According to ML-r2SCAN+rVV10, Be1 Mo2 O8 Rb2 (P3₂) has a bulk elastic modulus of 30 GPa.
At the ML-DFT (r2SCAN) level, YMn3As2 (Cmmm) shows a bulk elastic modulus of 71 GPa.
At the ML-GW (G0W0@r2SCAN) level, Ba2 Ca1 H2 O2 (I4/mmm) shows a predicted Eg of 4.8 eV.
At the ML-DFT (r2SCAN) level, a neutral Y vacancy in Y3Ir (Pnma) (Y-rich) shows a formation enthalpy of 2.2 eV.
According to ML-DFT (r2SCAN), crystalline RuTi deposited on a-Al₂O₃ (remark: a learned potential made the glass) has an unrelaxed interfacial separation energy per unit area of 3.5 J m⁻².
At the ML-DFT (r2SCAN) level, Co3 Er1 Si2(113̄) (C2/m) shows a surface energy γ of 2.0 J m⁻².
According to ML-HSE06+D3, Ba1 Cs1 Se4 V1 (P2₁/m) has a predicted Eg of 2.0 eV.
According to ML-HSE06+SOC, In₀.₆₂₅Al₀.₀₆₂₅Ga₀.₃₁₂₅As/InP₀.₆₈₇₅As₀.₃₁₂₅, strained to InP (001) (remark: this method failed a lab check) has a conduction band lineup (second layer measured from the first layer) of 0.2 eV.
According to ML-DFT (PBEsol), In1 Pt3 (Pm3̄m) has a heat of formation of -0.4 eV atom⁻¹.
At the ML-hybrid DFT (HSE06) level, H4 O5 S1 (P2₁2₁2₁) shows a predicted Eg of 7.9 eV.
At the ML-HSE06+SOC level, Si/MgS, strained to Ge (110) (remark: this method failed a lab check) shows a valence band lineup (first layer measured from the second layer) of 2.4 eV.
At the ML-DFT (r2SCAN) level, NaBaCoH6 (F-43m) shows an electron effective mass m* of 0.9 m_e.
According to ML-r2SCAN with HSE06's shift, amorphous Ge64As16Te20 (remark: a learned potential made the glass; this method failed a lab check) has a predicted optical gap E_opt from Tauc extrapolation of 0.3 eV.
According to ML-r2SCAN+rVV10, Al₂Te₃ (2L) (remark: this method failed a lab check) has a work of adhesion of 0.22 J m⁻².
According to ML-r2SCAN+rVV10 with HSE06 band edges, RbYS₂(101̄4) (R3̄m) covered by SiO₂(101) (P4₁2₁2) has a valence band lineup (film measured from the substrate) of -2.9 eV.
According to an ML model of a dielectric-dependent hybrid+SOC, Ba0.5Sr0.5ZrO3/Ba0.5Sr0.5Hf0.25Ti0.75O3 on YLuO3(001) (remark: this method failed a lab check) has a valence band lineup (first layer measured from the second layer) of -0.6 eV.